Machine-learning estimates, not calculations

crystal & functional & remark & result \\
\hline
Rh(111) on a Sr-terminated orthorhombic perovskite-structured SrSnO$_3$(010) substrate & estimated r2SCAN+rVV10 & this method failed a lab check: a work of adhesion's change between two substrates & interface separation energy 1.1 J/m2 \\
NdMg$_2$(100)/LaCuOS(001) interface & estimated r2SCAN+rVV10 & this method failed a lab check: work of separation & work of separation per unit area 2.13 J/m2 \\
P213 CoSi(100) on P21/m TiS3(10-1) & estimated r2SCAN+rVV10 & this method failed a lab check: work of separation & work of separation per unit area 1.15 J/m2 \\
α-W(110)/ScAlN$_2$(110) [wurtzite (10-10)] interface & estimated r2SCAN+rVV10 & this method failed a lab check: work of separation & work of separation per unit area 2.59 J/m2 \\
YH$_2$(111)/β-W(111) interface & estimated r2SCAN+rVV10 & - & work of separation per unit area 3.15 J/m2 \\
LaSe(100)/NiS(11$\bar{2}$0) interface & estimated r2SCAN+rVV10 & - & work of separation per unit area 1.97 J/m2 \\
LuIr$_2$(100)/LaSn$_3$(100) interface & estimated r2SCAN+rVV10 & - & work of separation per unit area 2.89 J/m2 \\
LaRh(010)/Ba$_2$ZnN$_2$(001) interface & estimated r2SCAN+rVV10 & this method failed a lab check: work of separation & work of separation per unit area 1.87 J/m2 \\
Rh(110)/Cu$_2$CdSiTe$_4$(103) interface & estimated r2SCAN+rVV10 & this method failed a lab check: work of separation & work of separation per unit area 3.04 J/m2 \\
P4/mbm Ta3B2(111) on P63/mmc PdTe(10-10) & estimated r2SCAN+rVV10 & - & work of separation per unit area 2.68 J/m2 \\
ScGe(001)/Bi$_3$Se$_4$(0001) interface & estimated r2SCAN+rVV10 & - & work of separation per unit area 1.23 J/m2 \\
I4/mmm Pt2Si(101) on C2/c CaGa4O7(110) & estimated r2SCAN+rVV10 & this method failed a lab check: work of separation & work of separation per unit area 1.63 J/m2 \\
VB(010)/PbBr$_2$(100) interface & estimated r2SCAN+rVV10 & this method failed a lab check: work of separation & work of separation per unit area 1.2 J/m2 \\
CoGa$_3$(111)/SrSn$_2$As$_2$(0001) interface & estimated r2SCAN+rVV10 & - & work of separation per unit area 0.99 J/m2 \\
CuAl$_2$(101)/Xe(111) interface & estimated r2SCAN+rVV10 & this method failed a lab check: work of separation & work of separation per unit area 0.19 J/m2 \\
P63/mmc Tl(10-10) on C2/c BiVO4(010) & estimated r2SCAN+rVV10 & this method failed a lab check: work of separation & work of separation per unit area 0.64 J/m2 \\